Machine-learning estimates, not calculations

Calculations on the tetragonal iron platinum (101)/rhombohedral molybdenum diboride (10-14) interface with ML-r2SCAN+rVV10 yield an interfacial work of separation of 3.27 J/m².
Calculations on the monoclinic vanadium pentoxide (001)/rhombohedral gallium oxide (01-12) interface with ML-r2SCAN+rVV10 yield an interfacial work of separation of 0.23 J/m².
With ML-r2SCAN+rVV10, we obtain for the tetragonal copper dialuminide (110)/cubic Ni3Ge (100) interface an interfacial work of separation of 4.97 J/m².
Calculations on the fcc platinum (100)/delafossite PtCoO2 (0001) interface with ML-r2SCAN+rVV10 yield an interfacial work of separation of 5.23 J/m².